Estimated by a model fitted to DFT

estimated r2SCAN+rVV10 gives a film of NbIr (110) on ZrSi (001) an ideal work of separation (W_sep) of 3.81 J m⁻².